tetragonal TeGaGe(111) slab [No. 129] | ML-r²SCAN | surface energy: 0.33 J/m²